Machine-learning estimates, not calculations

formula & space group & system & functional & remark & result \\
\hline
zinc blende ZnTe & F-43m & V(Zn)-mediated W(Zn) diffusion, triply negative & ML-predicted r2SCAN & - & migration barrier 1.57 eV \\
monoclinic HfO2 & P21/c & interstitial Cu atom complexed with an interstitial F atom & ML-HSE06 & shallow levels aren't counted & ε(2+/+) − Ev 0.99 eV \\
corundum Al2O3 & R-3c & V(O)-mediated Te(O) diffusion, net charge 0 & ML-predicted r2SCAN & - & migration barrier 4.96 eV \\
cubic diamond (C) & - & Mg on a lattice site complexed with Pt on a lattice site & ML-predicted HSE06 & - & association energy for (Mg(C)-Pt(C))[2-] from Mg(C)[2-] + Pt(C)[0] (energy released on pairing) 2.96 eV \\
β-Ga2O3 & C2/m & Cd on Ga's site next to a vacancy of O & surrogate HSE06 & shallow levels aren't counted & Ec − ε(+/-) 1.12 eV \\
hexagonal La2O3 & P-3m1 & Al on La's site next to I on O's site & ML-HSE06 & shallow levels aren't counted & ε(3+/+) − Ev 1.03 eV \\
4H-SiC & P63mc & O incorporated on the C sublattice complexed with Sc incorporated on the Si sublattice & ML-predicted HSE06 & - & association energy for neutral pair from neutral constituents (energy released on pairing) 3.86 eV \\
α-quartz GeO2 & P3121 & As(i) migration, singly positive & estimated HSE06 & - & migration barrier 0.84 eV \\
2H-WSe2 & P63/mmc & interstitial Be atom complexed with an interstitial F atom & ML-predicted HSE06 & - & association energy for n-type limit, EF = Ec (energy released on pairing) 0.37 eV \\
α-quartz SiO2 & P3221 & interstitial C atom complexed with an interstitial Li atom & ML-predicted HSE06 & shallow levels aren't counted & ε(+/0) − Ev 3.97 eV \\
monoclinic ZrO2 & P21/c & B on Zr's site next to C on O's site & estimated HSE06 & shallow levels aren't counted & ε(3+/+) − Ev 3.18 eV \\
wurtzite GaN & - & Si incorporated on the Ga sublattice complexed with a N vacancy & surrogate HSE06 & shallow levels aren't counted & ε(2+/+) − Ev 2.43 eV \\